the 1L ZrNCl/HfSiS interface was studied in ML-r2SCAN+rVV10 with HSE06 band edges (remark: this method failed a lab check), where its electron Schottky barrier equals 0.30 eV.
the 1L ZrSe₃/HfSiS interface was studied in ML-r2SCAN+rVV10 with HSE06 band edges (remark: this method failed a lab check), where its electron Schottky barrier equals 0.37 eV.
the 1L WSSe (Se side down)/PtTe interface was studied in ML-r2SCAN+rVV10 with HSE06 band edges (remark: this method failed a lab check), where its electron Schottky barrier equals 1.44 eV.
the 1L HfSe₂/NbN(100) interface was studied in ML-r2SCAN+rVV10 with HSE06 band edges (remark: this method failed a lab check), where its electron Schottky barrier equals 0.15 eV.
Within ML-r2SCAN+rVV10 with HSE06 band edges, the 1L GaTe/Ta(111) interface (remark: this method failed a lab check) is found to have an electron Schottky barrier of 1.22 eV.
Within ML-r2SCAN+rVV10 with HSE06 band edges, monolayer TiS3 on Rh(111) (remark: this method failed a lab check) is found to have an electron Schottky barrier of 0.21 eV.
Within ML-r2SCAN+rVV10 with HSE06 band edges, the 1L GaSe/NiTe₂ interface (remark: this method failed a lab check) is found to have an electron Schottky barrier of 1.18 eV.
Within ML-r2SCAN+rVV10 with HSE06 band edges, monolayer ZrSe2 on Zn(10-10) (remark: this method failed a lab check) is found to have an electron Schottky barrier of 0.26 eV.
Within ML-r2SCAN+rVV10 with HSE06 band edges, monolayer WSSe (Se side down) on Ni(111) (remark: this method failed a lab check) is found to have an electron Schottky barrier of 0.95 eV.
Within ML-r2SCAN+rVV10 with HSE06 band edges, the 1L MoTe₂/Pb(111) interface (remark: this method failed a lab check) is found to have an electron Schottky barrier of 0.44 eV.
Within ML-r2SCAN+rVV10 with HSE06 band edges, monolayer phosphorene on Ir(100) (remark: this method failed a lab check) is found to have an electron Schottky barrier of 0.28 eV.
the 1L PbI₂/Ru(101̄1) interface was studied in ML-r2SCAN+rVV10 with HSE06 band edges (remark: this method failed a lab check), where its electron Schottky barrier equals 0.38 eV.
Within ML-r2SCAN+rVV10 with HSE06 band edges, the 1L ZrS₃/RuAl(110) interface (remark: this method failed a lab check) is found to have an electron Schottky barrier of 0.21 eV.
Within ML-r2SCAN+rVV10 with HSE06 band edges, the 1L SnSe₂/Ca₂N interface (remark: this method failed a lab check) is found to have an electron Schottky barrier of 0.00 eV.
Within ML-r2SCAN+rVV10 with HSE06 band edges, the 1L PtS₂/Co(0001) interface (remark: this method failed a lab check) is found to have an electron Schottky barrier of 1.18 eV.
the 1L MoSSe (Se side down)/RhTe₂ interface was studied in ML-r2SCAN+rVV10 with HSE06 band edges (remark: this method failed a lab check), where its electron Schottky barrier equals 1.19 eV.